Estimated by a model fitted to DFT

ML-predicted HSE06 run on ferroelectric orthorhombic HfO₂, Coᵢ-Si_Hf pair (remark: shallow levels aren't counted) finished: transition level below conduction band (+2/+1) = 3.16 eV
ML-HSE06 run on α-quartz SiO2 [P3221], O on Si's site next to Sr on Si's site (remark: shallow levels aren't counted) finished: transition level above valence band (0/-1) = 2.69 eV
ML-estimated HSE06 run on 3C-SiC, vacancy-assisted diffusion of substitutional Nb on Si sites, q = +3 finished: migration barrier = 6.31 eV
ML-predicted HSE06 run on alpha-Al₂O₃ [R3̄c], Be_Al-Ag_Al pair finished: binding energy (positive if they attract) (Ag_Al(-2) + Be_Al(-1) → Ag_Al–Be_Al(-3)) = -0.67 eV
ML-HSE06 run on monoclinic ZrO2 [P21/c], Ga on Zr's site next to interstitial K finished: binding energy (positive if they attract) (between neutral defects) = 5.22 eV
ML-estimated r²SCAN run on rutile GeO₂, vacancy-assisted diffusion of substitutional C on O sites, q = +2 finished: migration barrier = 2.4 eV